Every entry in this file is a machine-learned estimate of what the listed functional would return, not a calculated or measured result. Some random noise has been added.

[estimated HSE] The E<sub>b</sub> for neutral defects (> 0 is attractive) for Sb on La's site next to interstitial O in rhombohedral LaAlO3 (R-3c) is 2.87 eV.
For As on N's site next to Ti on Si's site in beta-Si3N4 (P63/m), the estimated HSE binding energy (positive if they attract) (between neutral defects) is 1.5 eV.
Based on estimated HSE, the binding energy (positive if they attract) (between neutral defects) for a substitutional Hf dopant adjacent to a substitutional Co dopant (HfGe–CoGe) in α-germanium is estimated at 1.7 eV.
Property: segregation energy; system: one Mo atom in an interstitial position located at the Si(001)/Ti$_{2}$AlN boundary (remark: an idealized interface); estimated r²SCAN value: about -2.6 eV.
For a system consisting of the Al$_{3}$Sc(111)/VSi-terminated V$_{3}$Si(001) stack with Mg at an areal density of 8.4 nm^-2 between the layers (remark: not checked against measurements), the estimated r²SCAN relaxed adhesion energy (work per area to split the interface, minimized over which surface keeps the impurity) is 1.2 J m⁻².
For interstitial Cu next to interstitial Ti in cubic Y2O3 (Ia-3), the binding energy for neutral defects (positive = bound) expected from estimated HSE is 1.3 eV.
For the Hf-Ag pair (Hf(i)–Ag(i)) in cubic O3Y2 (Ia-3, cubic), we find the estimated HSE pairing energy (energy released on pairing) for neutral defects to be 1.30 eV.
For the interfacial work of separation for the CuZn(110)/rock salt-structured TaN(001) stack with 0.60 ML of Mg between the layers (remark: not checked against measurements), the estimated r²SCAN value is 1.2 J m⁻².
Note on the Bi_Te-O_Te associate in cadmium telluride (CdTe): E_bind (> 0 is attractive) for neutral pair from neutral constituents with estimated HSE is 0.4 eV.
Estimated r²SCAN+rVV10 puts the relaxed film-substrate work of separation for the Pd(111)/α-cristobalite-structured SiO$_{2}$(101) stack with an amount of N equivalent to 0.42 ML between the layers (remark: this method failed a lab check: a work of adhesion's change between two substrates) at 0.2 J m⁻².
We report the estimated r²SCAN work of adhesion (energy per area to part the interface into relaxed surfaces, leaving the impurity where the energy is lower) for Cd(0001) on BaWO$_{4}$(001) with 2.4 atoms of O per square nanometre between them (remark: not checked against measurements) as 0.5 J m⁻².
The trapping energy (energy released when the neutral cluster binds one more neutral interstitial) for the defect in diamond cubic Si (Fd-3m) made by adding W at an interstitial site to the dopant-decorated vacancy As3V, according to estimated HSE, is about 2.4 eV.
Q: What is the estimated r²SCAN solute segregation energy (energy with the dopant at its preferred interface site less that with it in the semiconductor) for the VN (rock salt)/Si(110) heterointerface hosting a substitutional C atom (remark: an idealized interface)? A: -0.9 eV.
For Sb(0001)/PdCoO$_{2}$(01-12) with 1.2e15 O atoms per square centimetre between film and substrate (remark: this method has passed no lab check, and failed one on pairs that react), the relaxed work of separation (impurity left on the energetically preferred surface) at the estimated r²SCAN+rVV10 level of theory is 1.2 J m⁻².
In this work, the energy of segregation (dopant at the optimal interface site minus dopant in the semiconductor) for Au at an interstitial site in the interfacial region of Ga$_{2}$O$_{3}$/Ge(001) (remark: an idealized interface; a learned potential made the glass) at the estimated r²SCAN level is -2.0 eV.
Here the sequential binding energy (energy with which the preformed neutral cluster holds one further neutral interstitial) for an interstitial F atom trapped by the dopant-decorated vacancy Sn2V in Si (silicon) is given by estimated HSE as 2.20 eV.
Next is substitutional C on the Si site where EuSi$_{2}$ meets Si(110) (remark: an idealized interface), where estimated r²SCAN puts the minimum segregation energy (interface minus semiconductor interior, at the most favourable site) at about -1.3 eV.
For Ti replacing Si adjacent to Zr replacing Hf in hafnon (hafnium silicate), the binding energy (positive if they attract) (between neutral defects) at the estimated HSE level of theory is 0.6 eV.
